Rough figures, taken from calculations and perturbed at random

HfO2 (space group Pca21), C on O's site next to La on Hf's site
functional: approximate HSE06
fixed-charge binding energy (q = 0): 0.5 eV